Calculated results with some random noise added

Task: estimate the approximate DFT-HSE06 result for a pair made of a substitutional Mg impurity at the B site and a N-site vacancy in h-BN (space group P6_3/mmc) (remark: at or just beyond a band edge in HSE06).
Answer: (2+/+) thermodynamic transition level above the valence band edge -0.13 eV

Q: What does approximate DFT-HSE06 give for a pair made of a substitutional Al impurity at the Zn site and a Zn-site vacancy in ZnTe?
A: The (0/-) thermodynamic transition level above the valence band edge is 0.18 eV.